Compound, Space group, Case, Functional, Ionization potential [eV]
LiNbO2(OH)2, P21, (001) surface plane, ML-r²SCAN+rVV10, 7.3
Rb2La2Mg5Cu2Te10, Pm, (110) surface, ML-r²SCAN+rVV10, 4.5
CrSb2O8, C2/c, (110) surface, ML-DFT (r2SCAN), 8.8
Tl2CuTaTe4, C2, (100) surface plane, ML-r²SCAN+rVV10, 4.9
LiVO2(SO4)·H2O, P21/c, (10-2) surface plane, ML-DFT (r2SCAN), 7.6
Bi2SnTe4, Cmcm, (011) surface plane, ML-r²SCAN+rVV10, 5.1
BeAl2Se4, Pnma, (102) surface plane, ML-DFT (r2SCAN), 6.1
Ca2Cu2S3, P63/mmc, (10-10) surface plane, ML-DFT (r2SCAN), 4.0
Os2CdSiTeS3, Pmn21, (110) surface plane, ML-DFT (r2SCAN), 4.6
AlHO, F-43m, (110) surface plane, ML-DFT (r2SCAN), 6.6
ordered Cd0.375Mg0.625I2, P2/m, (001) surface plane, ML-r²SCAN+rVV10, 6.5
CaHg2Te3, Imm2, (010) surface plane, ML-r²SCAN+rVV10, 5.7
SrSnCrF7, P21/c, (11-1) surface plane, ML-r²SCAN+U, 6.4
ordered Hg0.5Zn0.5Te0.25S0.75, C2, (001) surface plane, ML-r²SCAN+rVV10, 5.7
Li4Ge, P213, (110) surface, ML-DFT (r2SCAN), 2.9
BaCu2SiTe4, I-42m, (001) surface, ML-r²SCAN+rVV10, 4.9
Cd3SiP2S2, P-4m2, (210) surface plane, ML-DFT (r2SCAN), 5.7
FeWN3, R3c, (11-23) surface plane, ML-r²SCAN+rVV10, 5.6
Zn2Ta2O7, P-1, (100) surface plane, ML-DFT (r2SCAN), 7.1
ZnGeN2, R-3m, (10-14) surface plane, ML-DFT (r2SCAN), 4.8
TlYTi2O6, Pmc21, (100) surface, ML-DFT (r2SCAN), 5.4
MgCoSi2O6, Pbca, (001) surface, ML-r²SCAN+U+rVV10, 6.3
LiSnO(AsO4), Pnma, (001) surface plane, ML-DFT (r2SCAN), 7.2
Rb4CrMoAuS7, C2, (20-3) surface plane, ML-DFT (r2SCAN), 3.8